Estimates, from a fitted model

Columns: ML-estimated highest zone-center phonon frequency [cm⁻¹]; ML-estimated Debye temperature [K]
Ca2FeRhO5 is 704 426
Bi₃Se₂ is 159 157
CuIn₂S₄ is 347 252
CaCl₄O₁₀ is 1082 258
K₂S₄W is 494 168
AsMnSe₃ is 292 195
CeCu1.11Li1.7Eu0.3 is 354 177
Al₃F₂₁K₄Pd₂ is 690 357